Machine-learning estimates for real and hypothetical materials (not first-principles results)

compound; symmetry; case; functional; work function [eV]
BMgBi2; Fm-3m, cubic; (211)-oriented surface; ML-r2SCAN; 4.12